Formula; Method; Remark; Result
1L Bi₂Te₃ in contact with Bi(01-12); ML-r2SCAN+rVV10; -; unrelaxed W_sep 0.35 J/m2
tantalum zirconium niobium oxide glass (Ta₀.₇₈Zr₀.₁₇Nb₀.₀₅O₂.₄₁₅); ML-r2SCAN+rVV10; a learned potential made the glass; E_form -3.11 eV per atom